Surrogate-model predictions

ML-predicted r2SCAN+rVV10 run on Fe (110)/GeO₂ (110) (rutile type) interface (remark: this method failed a lab check: a work of adhesion's change between two substrates) finished: work of interfacial separation per unit area = 1.88 J/m²
ML-predicted r2SCAN+rVV10 run on Ba (110)/δ-MoN-type MoN (10−10) interface (remark: this method has passed no lab check, and failed one on pairs that react) finished: work of interfacial separation per unit area = 1.86 J/m²
ML-predicted r2SCAN+rVV10 run on Ir(001) on ZrSi2(001) (C49 structure) (remark: this method has passed no lab check, and failed one on pairs that react) finished: work of interfacial separation per unit area = 4.87 J/m²
ML-predicted r2SCAN+rVV10 run on Pm-3m LuMg(111) on Pnnm CrB4(001) finished: interface separation energy = 3.79 J/m²
ML-predicted r2SCAN+rVV10 run on Cmcm ZrSi2(010) on Pnma Ca2Si(001) (remark: this method failed a lab check: work of separation) finished: interface separation energy = 1.7 J/m²
ML-predicted r2SCAN+rVV10 run on PtGe (101) (Pnma) on an InTe (111) (Fm-3m) substrate finished: interface separation energy = 1.65 J/m²
ML-predicted r2SCAN+rVV10 run on P-4m2 CdZnTe2(001) [zincblende (100)] on Fm-3m SnTe(110) finished: interface separation energy = 0.49 J/m²
ML-predicted r2SCAN+rVV10 run on Im-3m W(110) on Fm-3m PrH2(110) finished: interface separation energy = 2.59 J/m²
ML-predicted r2SCAN+rVV10 run on P63/mmc Hf(10-11) on F-43m AlSb(100) (remark: this method failed a lab check: work of separation) finished: interface separation energy = 2.51 J/m²
ML-predicted r2SCAN+rVV10 run on Pm-3m KMgF3(100) on Cmc21 Bi2SiO5(100) finished: interface separation energy = 1.04 J/m²
ML-predicted r2SCAN+rVV10 run on W (111) (Pm-3n) on a Rh (111) (Fm-3m) substrate finished: interface separation energy = 5.77 J/m²
ML-predicted r2SCAN+rVV10 run on W₅Si₃ (110) (I4/mcm) on a NaCl (110) (Fm-3m) substrate (remark: this method failed a lab check: work of separation) finished: interface separation energy = 0.71 J/m²
ML-predicted r2SCAN+rVV10 run on Ta₂C (01-11) (P-3m1) on a BiAlO₃ (11-20) (R3c) substrate (remark: this method failed a lab check: work of separation) finished: interface separation energy = 3.11 J/m²
ML-predicted r2SCAN+rVV10 run on Ni₃P (110) (I-4) on a NiGe (101) (Pnma) substrate finished: interface separation energy = 3.29 J/m²
ML-predicted r2SCAN+rVV10 run on AgMg (110)/rock salt-type KBr (001) interface (remark: this method failed a lab check: a work of adhesion's change between two substrates) finished: work of interfacial separation per unit area = 0.35 J/m²
ML-predicted r2SCAN+rVV10 run on CsCl (100) (Pm-3m) on a PtP₂ (100) (Pa-3) substrate finished: interface separation energy = 0.6 J/m²
ML-predicted r2SCAN+rVV10 run on CuAl₂ (211) (I4/mcm) on a GeTe (100) (Fm-3m) substrate (remark: this method failed a lab check: work of separation) finished: interface separation energy = 1.12 J/m²
ML-predicted r2SCAN+rVV10 run on PdAs₂ (100) (Pa-3) on a RuSe₂ (100) (Pa-3) substrate (remark: this method failed a lab check: work of separation) finished: interface separation energy = 1.86 J/m²
ML-predicted r2SCAN+rVV10 run on PdCu₃ (100) (Pm-3m) on a Pb (100) (Fm-3m) substrate finished: interface separation energy = 2.25 J/m²
ML-predicted r2SCAN+rVV10 run on Ce (001)/orthorhombic perovskite-type CaTiO₃ (001) interface (remark: this method failed a lab check: a work of adhesion's change between two substrates) finished: work of interfacial separation per unit area = 2.03 J/m²
ML-predicted r2SCAN+rVV10 run on SrNbO₃ (101) (Pnma) on a CaS (100) (Fm-3m) substrate (remark: this method failed a lab check: work of separation) finished: interface separation energy = 1.69 J/m²
ML-predicted r2SCAN+rVV10 run on NbP (001) (I4₁md) on a VRh₃ (100) (Pm-3m) substrate finished: interface separation energy = 4.7 J/m²
ML-predicted r2SCAN+rVV10 run on HfTe₃ (001) (P2₁/m) on an Al (100) (Fm-3m) substrate finished: interface separation energy = 0.63 J/m²
ML-predicted r2SCAN+rVV10 run on NdSe (100) (Fm-3m) on a Ti₂AlC (0001) (P6₃/mmc) substrate finished: interface separation energy = 2.17 J/m²
ML-predicted r2SCAN+rVV10 run on P6/mmm ZrB2(11-20) on Pm-3n Nb3Sn(100) finished: interface separation energy = 4.57 J/m²
ML-predicted r2SCAN+rVV10 run on PdAs₂ (110) (Pa-3) on a Cd (0001) (P6₃/mmc) substrate finished: interface separation energy = 1.11 J/m²
ML-predicted r2SCAN+rVV10 run on Cu (111)/X1 oxyorthosilicate-type La₂SiO₅ (−101) interface (remark: this method failed a lab check: a work of adhesion's change between two substrates) finished: work of interfacial separation per unit area = 0.88 J/m²
ML-predicted r2SCAN+rVV10 run on NdZn (111) (Pm-3m) on a Fe₄N (100) (Pm-3m) substrate finished: interface separation energy = 3.1 J/m²
ML-predicted r2SCAN+rVV10 run on Fm-3m La(111) on C2/m NbAs2(001) finished: interface separation energy = 3.79 J/m²
ML-predicted r2SCAN+rVV10 run on NbAu₂ (10-10) (P6/mmm) on a Mg₃Sb₂ (01-11) (P-3m1) substrate (remark: this method failed a lab check: work of separation) finished: interface separation energy = 2.05 J/m²
ML-predicted r2SCAN+rVV10 run on NbIr₃ (100) (Pm-3m) on an YSi₂ (101) (I4₁/amd) substrate finished: interface separation energy = 5.04 J/m²
ML-predicted r2SCAN+rVV10 run on NaScO₂ (0001) (R-3m) on a SrCN₂ (11-20) (R-3m) substrate finished: interface separation energy = 0.85 J/m²